Estimated by a model fitted to DFT

At the ML-predicted r²SCAN+rVV10 level, monoclinic HfO2(10-1) with a rhombohedral BaNiF6(10-10) overlayer shows an ideal work of separation (W_sep) of 1.01 J/m^2.
According to ML-predicted r²SCAN+rVV10, Pm-3n Mo3Si(110) on P-6m2 LiPd(10-11) has an ideal work of separation (W_sep) of 2.96 J/m^2.
At the ML-predicted r²SCAN+rVV10 level, cubic Fe(110) with an orthorhombic VB(111) overlayer shows an ideal work of separation (W_sep) of 5.19 J/m^2.
At the ML-predicted r²SCAN+rVV10 level, hexagonal AuSn(0001) with a cubic ZrRh3(100) overlayer shows an ideal work of separation (W_sep) of 3.29 J/m^2.
At the ML-predicted r²SCAN+rVV10 level, cubic GaP(110) with a GaSe(0001) (P63/mmc) overlayer shows an ideal work of separation (W_sep) of 0.21 J/m^2.
At the ML-predicted r²SCAN+rVV10 level, cubic VH2(111) with a cubic Sc3InN(100) overlayer shows an ideal work of separation (W_sep) of 2.15 J/m^2.
According to ML-predicted r²SCAN+rVV10, trigonal CaCd2As2(0001) with a L21 Co2FeAl(111) overlayer (remark: this method failed a lab check: work of separation) has an ideal work of separation (W_sep) of 1.73 J/m^2.
At the ML-predicted r²SCAN+rVV10 level, orthorhombic BaTiO3(010) with a cubic Na2Se(111) overlayer shows an ideal work of separation (W_sep) of 0.43 J/m^2.
At the ML-predicted r²SCAN+rVV10 level, cubic MgTe2(110) with a NiAs-type RhTe(10-10) overlayer (remark: this method failed a lab check: work of separation) shows an ideal work of separation (W_sep) of 0.79 J/m^2.
At the ML-predicted r²SCAN+rVV10 level, layered LiNbO2(0001) with a cubic RuAl(110) overlayer (remark: this method failed a lab check: work of separation) shows an ideal work of separation (W_sep) of 1.04 J/m^2.
At the ML-predicted r²SCAN+rVV10 level, bcc Na(111) with a hexagonal MgB2(0001) overlayer shows an ideal work of separation (W_sep) of 1.92 J/m^2.
According to ML-predicted r²SCAN+rVV10, cubic ScS(100) with a cubic Mo3Ge(100) overlayer has an ideal work of separation (W_sep) of 1.95 J/m^2.
According to ML-predicted r²SCAN+rVV10, orthorhombic RuSb2(110) with a tetragonal ZrO2(100) overlayer has an ideal work of separation (W_sep) of 0.79 J/m^2.
According to ML-predicted r²SCAN+rVV10, body-centered tetragonal In(001) with a kagome CoSn(20-21) overlayer has an ideal work of separation (W_sep) of 1.76 J/m^2.
According to ML-predicted r²SCAN+rVV10, orthorhombic SiSe2(010) with an orthorhombic CoB(110) overlayer (remark: this method failed a lab check: work of separation) has an ideal work of separation (W_sep) of 0.9 J/m^2.
According to ML-predicted r²SCAN+rVV10, orthorhombic CaAg(010) with a CsCl-type LiTl(100) overlayer has an ideal work of separation (W_sep) of 1.21 J/m^2.
At the ML-predicted r²SCAN+rVV10 level, hexagonal CaAgAs(10-10) with a rhombohedral PdCoO2(01-15) overlayer (remark: this method failed a lab check: work of separation) shows an ideal work of separation (W_sep) of 2.49 J/m^2.
At the ML-predicted r²SCAN+rVV10 level, hexagonal TaB2(10-12) with a tetragonal Nb5Se4(110) overlayer shows an ideal work of separation (W_sep) of 2.04 J/m^2.
According to ML-predicted r²SCAN+rVV10, a film of Ce(111) on HfSiO4(101) (remark: this method failed a lab check: a work of adhesion's change between two substrates) has a separation work of 2.08 J/m^2.
According to ML-predicted r²SCAN+rVV10, tetragonal Sr3SiO5(100) with a η′-Cu6Sn5(001) overlayer (remark: this method failed a lab check: work of separation) has an ideal work of separation (W_sep) of 1.19 J/m^2.
According to ML-predicted r²SCAN+rVV10, pyrochlore Ca2Ta2O7(100) with a SiO2(001) (P43212) overlayer has an ideal work of separation (W_sep) of 2.72 J/m^2.
At the ML-predicted r²SCAN+rVV10 level, tetragonal V3B2(100) with a hexagonal Zr(0001) overlayer shows an ideal work of separation (W_sep) of 5.06 J/m^2.
At the ML-predicted r²SCAN+rVV10 level, a film of Na(110) on LiYF4(112) (remark: this method failed a lab check: a work of adhesion's change between two substrates) shows a separation work of 0.4 J/m^2.
According to ML-predicted r²SCAN+rVV10, hexagonal WC(10-11) with a rhombohedral SrSn2As2(0001) overlayer has an ideal work of separation (W_sep) of 1.91 J/m^2.